Surrogate-model predictions

monoclinic HfO2 (P21/c), N_i diffusion, monoclinic, +1 charge state by ML-predicted HSE → migration barrier 2.62 eV
α-Al2O3 (R-3c), As_O–Hf_Al center by estimated HSE → pair binding energy (neutral defects, positive = bound) 4.2 eV